Surrogate-model predictions

| crystal | space group | case | theory | result |
|---|---|---|---|---|
| zinc blende InP | - | Se on the P site neighboring Ge on the In site | surrogate DFT-HSE06 | Eb for Ge_In^• + Se_P^• -> (Ge_In-Se_P)^•• (> 0 is attractive) -0.52 eV |
| 4H-SiC | P6_3mc | F in an interstitial position neighboring Cr in an interstitial position | ML-predicted DFT-HSE06 | Eb for Cr_i^• + F_i′ -> (Cr_i-F_i)^× (> 0 is attractive) 1.06 eV |
| diamond cubic Si | Fd-3m | substitutional P impurity neighboring a substitutional Ag impurity | surrogate DFT-HSE06 | Eb for Fermi level at the conduction band minimum (> 0 is attractive) 1.43 eV |
| 2H-AlN | - | Co in an interstitial position neighboring Ti on the Al site | surrogate DFT-HSE06 | Eb for neutral defects (> 0 is attractive) 1.15 eV |
| CuAu-I ordered In0.5Ga0.5As | - | Li in an interstitial position neighboring Cd on the In site, an ordered alloy | ML-DFT-HSE06 | Eb for neutral defects (> 0 is attractive) 1.01 eV |
| ZrSiO4 | I41/amd | Cl on O's site next to Hf on Zr's site | ML-predicted DFT-HSE06 | Eb for Cl_O′ + Hf_Zr^× -> (Cl_O-Hf_Zr)′ (> 0 is attractive) 0.31 eV |
| B3 AlAs | - | Li in an interstitial position neighboring Fe on the Al site | ML-estimated DFT-HSE06 | Eb for neutral defects (> 0 is attractive) 1.71 eV |
| bixbyite In2O3 | Ia-3 | Cr in an interstitial position neighboring Co in an interstitial position | ML-estimated DFT-HSE06 | Eb for neutral defects (> 0 is attractive) 0.43 eV |
| rhombohedral LaAlO3 | - | Y on the Al site neighboring Sn on the La site | ML-estimated DFT-HSE06 | Eb for Sn_La′ + Y_Al^× -> (Sn_La-Y_Al)′ (> 0 is attractive) 0.31 eV |
| monoclinic HfO2 | P21/c | Sc on Hf's site next to interstitial Na | estimated DFT-HSE06 | Eb for Sc_Hf′ + Na_i^× -> (Sc_Hf-Na_i)′ (> 0 is attractive) 0.35 eV |
| alpha-quartz SiO2 | - | P on the Si site neighboring K on the Si site | surrogate DFT-HSE06 | Eb for neutral defects (> 0 is attractive) 6.57 eV |
| InGaZnO4 | P2/m | Si on Zn's site next to interstitial Li, an ordered alloy | ML-DFT-HSE06 | Eb for neutral defects (> 0 is attractive) -0.64 eV |
| beta-Ga2O3 | C2/m | Ga antisite on the O site neighboring F on the O site | ML-DFT-HSE06 | Eb for F_O^• + Ga_O^••••• -> (F_O-Ga_O)^•••••• (> 0 is attractive) -1.21 eV |
| rutile GeO2 | P42/mnm | Al on Ge's site next to W on Ge's site | estimated DFT-HSE06 | Eb for Fermi level in the middle of the gap (> 0 is attractive) 0.94 eV |
| HfSiO4 | I4_1/amd | Mn on the Hf site neighboring Mg on the Hf site | surrogate DFT-HSE06 | Eb for Mg_Hf^• + Mn_Hf^• -> (Mg_Hf-Mn_Hf)^•• (> 0 is attractive) 0.21 eV |
| BN | F-43m | Se on the N site neighboring F on the N site | estimated DFT-HSE06 | Eb for Fermi level in the middle of the gap (> 0 is attractive) -0.67 eV |
| diamond (C) | - | substitutional Be impurity neighboring a substitutional Ag impurity | surrogate DFT-HSE06 | Eb for Ag_C′ + Be_C′ -> (Ag_C-Be_C)′′ (> 0 is attractive) 4.1 eV |
| 2H-MoS2 | - | Zr on the Mo site neighboring Te on the S site | ML-DFT-HSE06 | Eb for neutral defects (> 0 is attractive) 0.48 eV |
| hexagonal La2O3 | P-3m1 | P on the O site neighboring Ge on the La site | estimated DFT-HSE06 | Eb for neutral defects (> 0 is attractive) 3.23 eV |
| ordered Hf0.5Zr0.5O2 | Pc | Cu in an interstitial position neighboring Ge on the Hf site, an ordered alloy | ML-predicted DFT-HSE06 | Eb for neutral defects (> 0 is attractive) 1.28 eV |
| zinc-blende ZnSe | F-43m | Sn on Zn's site next to interstitial H | ML-predicted DFT-HSE06 | Eb for Sn_Zn^× + H_i^• -> (Sn_Zn-H_i)^• (> 0 is attractive) 1.29 eV |
| 2H-WSe2 | P6_3/mmc | W vacancy defect neighboring Ca on the W site | estimated DFT-HSE06 | Eb for Fermi level in the middle of the gap (> 0 is attractive) 1.76 eV |
| monoclinic ZrO2 | P2_1/c | Cu in an interstitial position neighboring Be on the Zr site | ML-estimated DFT-HSE06 | Eb for Be_Zr^× + Cu_i^•• -> (Be_Zr-Cu_i)^•• (> 0 is attractive) 1.41 eV |
| hexagonal GaN | - | Fe in an interstitial position neighboring F in an interstitial position | surrogate DFT-HSE06 | Eb for Fermi level in the middle of the gap (> 0 is attractive) 0.95 eV |
| wurtzite ZnO | P63mc | F on O's site next to Si on Zn's site | ML-DFT-HSE06 | Eb for neutral defects (> 0 is attractive) -1.35 eV |